TlCrSnI6 (space group P312) / ML-r2SCAN+U+rVV10 / conduction-band effective mass: 3 mₑ
triclinic CrCuF6GaOV (space group #2) / ML-r2SCAN+U / conduction-band effective mass: 2.5 mₑ
Rb3CoO2 (space group Pnma) / ML-DFT-r2SCAN / conduction-band effective mass: 1.3 mₑ
trigonal BrCaCl6InKNa (space group #163) / ML-r2SCAN+rVV10 / conduction-band effective mass: 0.8 mₑ
monoclinic AcEuI4 (actinium europium iodide) (space group #15) / ML-r2SCAN+rVV10 / conduction-band effective mass: 0.7 mₑ
trigonal Cs3O21P4Sb2V3 (space group #149) / ML-r2SCAN+U / conduction-band effective mass: 18 mₑ
rhombohedral B12ClH12Rb3 (space group #166) / ML-DFT-r2SCAN / conduction-band effective mass: 0.4 mₑ
orthorhombic Al3H21Na6Rb3Tb (space group #19) / ML-DFT-r2SCAN / conduction-band effective mass: 1.0 mₑ
SrCu3O4 (space group Pm-3n) / ML-DFT-r2SCAN / conduction-band effective mass: 1.5 mₑ
trigonal Ca3Cl24Ga4GeSc4 (space group #163) / ML-r2SCAN+rVV10 / conduction-band effective mass: 9 mₑ
monoclinic C4Hf2Na4O16Ti (space group #15) / ML-DFT-r2SCAN / conduction-band effective mass: 8 mₑ
triclinic Sr2BiI (strontium bismuth iodide) (space group #2) / ML-r2SCAN+rVV10 / conduction-band effective mass: 0.4 mₑ
TlPaBr6 (space group C2/c) / ML-r2SCAN+rVV10 / conduction-band effective mass: 23 mₑ
monoclinic F2MgO2 (space group #12) / ML-r2SCAN+rVV10 / conduction-band effective mass: 11 mₑ
triclinic Sr5Mo2N7 (strontium molybdenum nitride) (space group #2) / ML-DFT-r2SCAN / conduction-band effective mass: 1.5 mₑ
orthorhombic K2ZnSi (potassium zinc silicide) (space group #63) / ML-DFT-r2SCAN / conduction-band effective mass: 0.7 mₑ